Estimates for ideal, clean interfaces

Task: estimate the ML-r²SCAN+rVV10 result for Pm-3m Ti3AlN(100) on Pnma NiSi(011).
Answer: interfacial work of separation 2.94 J/m2

Task: estimate the ML-r²SCAN+rVV10 result for orthorhombic CdP2 (100) on top of orthorhombic CaCl2 (110).
Answer: interfacial work of separation 0.28 J/m2

Q: What does ML-r²SCAN+rVV10 give for hexagonal AuSn (10-10) on top of cubic Ge (111) (remark: this method failed a lab check: work of separation)?
A: The interfacial work of separation is 1.5 J/m2.

Q: What does ML-r²SCAN+rVV10 give for hexagonal VB2 (10-11) on top of hexagonal NbSi2 (0001)?
A: The interfacial work of separation is 3.48 J/m2.

Q: What does ML-r²SCAN+rVV10 give for Fm-3m Fe3Al(100) on Fm-3m NaCl(100) (remark: this method failed a lab check: work of separation)?
A: The interfacial work of separation is 0.5 J/m2.

Q: What does ML-r²SCAN+rVV10 give for tetragonal CuAu (110) on top of cubic Ge (100) (remark: this method failed a lab check: work of separation)?
A: The interfacial work of separation is 2.46 J/m2.

Task: estimate the ML-r²SCAN+rVV10 result for Pm-3m Pd3Sn(100) on P4mm PbTiO3(100) (remark: this method failed a lab check: work of separation).
Answer: interfacial work of separation 1.78 J/m2

Q: What does ML-r²SCAN+rVV10 give for Pm-3m TbMg(110) on Fm-3m SnTe(110) (remark: this method failed a lab check: work of separation)?
A: The interfacial work of separation is 1.77 J/m2.

Task: estimate the ML-r²SCAN+rVV10 result for cubic RuAl (100) on top of cubic Ni (111).
Answer: interfacial work of separation 4.78 J/m2

Task: estimate the ML-r²SCAN+rVV10 result for Pm-3m ThRh3(100) on I4/mmm In(001).
Answer: interfacial work of separation 3.99 J/m2

Task: estimate the ML-r²SCAN+rVV10 result for cubic Al (110) on top of monoclinic Y2S3 (10-1) (remark: this method failed a lab check: work of separation).
Answer: interfacial work of separation 0.65 J/m2

Q: What does ML-r²SCAN+rVV10 give for Mg (0001) in contact with SrMoO3 (110) (remark: this method has passed no lab check, and failed one on pairs that react)?
A: The interfacial work of separation is 1.48 J/m2.

Q: What does ML-r²SCAN+rVV10 give for tetragonal LaOF (100) on top of monoclinic Al2O3 (100)?
A: The interfacial work of separation is 1.01 J/m2.

Q: What does ML-r²SCAN+rVV10 give for orthorhombic Pt2Ge3 (100) on top of hexagonal NbSe2 (0001)?
A: The interfacial work of separation is 1.69 J/m2.

Q: What does ML-r²SCAN+rVV10 give for cubic Bi2Ir2O7 (110) on top of cubic Lu2Sn2O7 (110) (remark: this method failed a lab check: work of separation)?
A: The interfacial work of separation is 2.68 J/m2.

Task: estimate the ML-r²SCAN+rVV10 result for P63/mmc Zn(0001) on Pnma Ca3AsN(100) (remark: this method failed a lab check: work of separation).
Answer: interfacial work of separation 1.29 J/m2